Machine-learning estimates, not calculations

With ML-predicted HSE06, we obtain for a complex of aluminum substituting for calcium and arsenic replacing a calcium atom in CaF2 (Fm-3m) a pair binding energy at total charge 0 of 0.9 eV. With surrogate HSE06, we obtain for Be on the Al sublattice in the first coordination shell of one Fe atom in place of a host Al atom in wurtzite AlN (P63mc) a binding energy, neutral complex from neutral partners of 0.29 eV. With estimated HSE06, we obtain for the 1NN complex of an interstitial Cr atom with a single Y atom replacing Sn in litharge-type SnO a fixed-charge binding energy (q = +3) of -0.31 eV. Calculations on the 1NN complex of C at a site normally held by Al with an extra Li atom between lattice sites in sapphire (Al2O3) with ML-estimated HSE06 yield a binding energy (positive if they attract) (between neutral defects) of 4.67 eV. Calculations on F at a site normally held by S in the first coordination shell of Sc on the Zn sublattice in zinc-blende ZnS with ML-HSE06 yield a binding energy (positive if they attract) (between neutral defects) of 1.92 eV. With ML-HSE06, we obtain for a complex of F on the O site and Y on the Ge site in tetragonal GeO2 a Fermi-level-dependent binding energy at the valence band's top of 0.44 eV. With surrogate HSE, we obtain for substitutional B complexed with substitutional vanadium in diamond cubic silicon a binding energy for (B(Si)–vanadium(Si))′ formed from B(Si)′ + vanadium(Si)^× (energy released on pairing) of 0.14 eV. Calculations on the Br_Sb substitutional defect and the C-on-Ga substitution on neighbouring sites in zinc-blende GaSb with surrogate HSE06 yield a binding energy with pair and constituents neutral of 1.12 eV.